Surrogate-model predictions

formula  system  method  remark  -4/-5 level below the conduction band minimum [eV]
polar orthorhombic HfO2  single Li atom replacing Hf immediately neighbouring Ag occupying one Hf site  ML-estimated HSE06  shallow levels aren't counted  3.67